- C13H9BrN2O4 (P21): ML-r²SCAN+rVV10 shifted to the HSE06 gap efficiency of an ideal solar cell 0.5 μm thick by direct absorption 1.1 %